Estimated by a model fitted to DFT

formula	method	remark	work of separation [J/m²]
cubic Yb (111)/hexagonal GaN (0001)A interface	surrogate r²SCAN+rVV10	this method failed a lab check: work of separation	3.21
cubic SrTiO3 (110)/tetragonal AlInP2 (001) [zincblende (100)] interface	surrogate r²SCAN+rVV10	-	0.73
P63/mmc C(0001) on P63mc ZnS(0001)A	surrogate r²SCAN+rVV10	this method failed a lab check: work of separation	0.19
monazite-type LaPO4 (001)/In (101) interface	surrogate r²SCAN+rVV10	this method failed a lab check: a work of adhesion's change between two substrates	0.46
P63/mmc Hf(0001) on P4/mmm Ca3BN3(110)	surrogate r²SCAN+rVV10	this method failed a lab check: work of separation	2.05
tetragonal Cu2HgGeS4 (110)/tetragonal HgCdTe2 (100) [zincblende (110)] interface	surrogate r²SCAN+rVV10	-	0.41
tetragonal InBi (001)/face-centered cubic Au (110) interface	surrogate r²SCAN+rVV10	-	1.21
tetragonal CoPt (001)/body-centered cubic W (110) interface	surrogate r²SCAN+rVV10	-	6.08